Surrogate-model predictions

* ferroelectric orthorhombic HfO₂, complex formed by a Zr substitutional on Hf and a B substitutional on Hf: surrogate HSE06 (remark: shallow levels aren't counted) transition level above valence band (-1/-2) 5.3 eV